Machine-learning estimates, not calculations

{"compound": "rutile SnO2", "space_group": "P42/mnm", "system": "C on Sn's site next to interstitial Cu", "method": "surrogate HSE06", "pair binding energy ((C_Sn–Cu_i) (q = +3) formed from C_Sn (q = +1) + Cu_i (q = +2), positive means attraction) [eV]": 1.32}